Machine-learning estimates, not calculations

Pm-3m TbMg (110) on a R-3m CsICl2 (01-12) substrate; surrogate r2SCAN+rVV10 (remark: this method failed a lab check: work of separation); interface separation energy 2.26 J m-2
P6_3/mmc MnAs (10-10) on a P-42_1m AgYTe2 (101) substrate; surrogate r2SCAN+rVV10 (remark: this method failed a lab check: work of separation); interface separation energy 0.7 J m-2
F-43m GaAs (110) on an I-42d CdSiAs2 (101) substrate; surrogate r2SCAN+rVV10; interface separation energy 0.69 J m-2
Im-3m W(100) on Fm-3m HgPo(100); surrogate r2SCAN+rVV10; interface separation energy 3.09 J m-2
P4/mmm CoPt(100) on P3121 Se(10-10); surrogate r2SCAN+rVV10 (remark: this method failed a lab check: work of separation); interface separation energy 2.53 J m-2
I4/mmm Pa (101) on a P6_3/mmc Cr2AlC (0001) substrate; surrogate r2SCAN+rVV10; interface separation energy 4.64 J m-2
Im-3m Nb (110) on a Fm-3m K2PtCl6 (100) substrate; surrogate r2SCAN+rVV10 (remark: this method failed a lab check: work of separation); interface separation energy 0.83 J m-2
P6_3/mmc C (0001) on a P6_3/mmc VP (10-10) substrate; surrogate r2SCAN+rVV10; interface separation energy 0.35 J m-2
Im-3m Na (110) on a Pm-3m YPt3 (110) substrate; surrogate r2SCAN+rVV10; interface separation energy 2.23 J m-2
Pnma Sr3GeO (001) on a Pm-3m CsAu (110) substrate; surrogate r2SCAN+rVV10; interface separation energy 0.66 J m-2
P-3m1 La2O2Se(0001) on I41/amd YVO4(100); surrogate r2SCAN+rVV10; interface separation energy 1.23 J m-2
Fm-3m Rh(110) on R-3m MgAl2Se4(0001); surrogate r2SCAN+rVV10 (remark: this method failed a lab check: work of separation); interface separation energy 1.08 J m-2
Cu(111) on LaPO4(001) (monazite structure); surrogate r2SCAN+rVV10 (remark: this method failed a lab check: a work of adhesion's change between two substrates); work of interfacial separation per unit area 0.71 J m-2
Mo(110) on BaO-ended BaZrO3(001) (cubic perovskite structure); surrogate r2SCAN+rVV10 (remark: this method failed a lab check: a work of adhesion's change between two substrates); work of interfacial separation per unit area 0.86 J m-2
R-3m Y2C (0001) on an I-4 Ni3P (110) substrate; surrogate r2SCAN+rVV10; interface separation energy 3.17 J m-2
I4/mmm VNi3 (001) on an I4/mmm MoSi2 (101) substrate; surrogate r2SCAN+rVV10; interface separation energy 4.48 J m-2
I4/mmm NbGa3 (112) on a Fm-3m Ag (100) substrate; surrogate r2SCAN+rVV10; interface separation energy 2.12 J m-2
Fe (110)/SrSnO3 (001); surrogate r2SCAN+rVV10 (remark: this method failed a lab check: a work of adhesion's change between two substrates); work of interfacial separation per unit area 2.5 J m-2
Cmcm V2B3 (111) on a Fm-3m Co2MnGa (100) substrate; surrogate r2SCAN+rVV10; interface separation energy 4.63 J m-2
Pm-3m MgAg (110) on a Pnnm OsSb2 (110) substrate; surrogate r2SCAN+rVV10 (remark: this method failed a lab check: work of separation); interface separation energy 1.59 J m-2
Fm-3m YSe (100) on a P4mm PbTiO3 (100) substrate; surrogate r2SCAN+rVV10 (remark: this method failed a lab check: work of separation); interface separation energy 2.53 J m-2
Fm-3m PtSn2(110) on Cmc21 Ag2GeS3(100); surrogate r2SCAN+rVV10 (remark: this method failed a lab check: work of separation); interface separation energy 0.59 J m-2
Pm-3m NdCd(100) on Fd-3m C(110); surrogate r2SCAN+rVV10 (remark: this method failed a lab check: work of separation); interface separation energy 3.76 J m-2
Fm-3m Rb2TeCl6 (110) on an Ama2 Sr2SnS4 (100) substrate; surrogate r2SCAN+rVV10; interface separation energy 0.24 J m-2
Fdd2 Y3Ge5 (001) on a Cmcm Sr3Sn2O7 (100) substrate; surrogate r2SCAN+rVV10 (remark: this method failed a lab check: work of separation); interface separation energy 0.63 J m-2
Fm-3m Ir (110) on a P2_1/c Bi2O3 (010) substrate; surrogate r2SCAN+rVV10 (remark: this method failed a lab check: work of separation); interface separation energy 1.3 J m-2
Pnma YCuS2 (100) on a R-3m RbLaO2 (0001) substrate; surrogate r2SCAN+rVV10; interface separation energy 0.27 J m-2
P-6m2 NbN (10-12) on a Pa-3 RuS2 (100) substrate; surrogate r2SCAN+rVV10 (remark: this method failed a lab check: work of separation); interface separation energy 3.2 J m-2
Fd-3m LaRu2(100) on Pnma Sr2Sn(001); surrogate r2SCAN+rVV10 (remark: this method failed a lab check: work of separation); interface separation energy 1.65 J m-2
I-42d CdGeAs2 (110) on a P-3m1 CaMg2N2 (10-11) substrate; surrogate r2SCAN+rVV10; interface separation energy 0.61 J m-2
I4/mcm Ta2Ni (110) on a C2/m NbAs2 (10-1) substrate; surrogate r2SCAN+rVV10; interface separation energy 3.63 J m-2
P6_3/mmc Os (0001) on a Pm-3m MgAu (110) substrate; surrogate r2SCAN+rVV10; interface separation energy 3.08 J m-2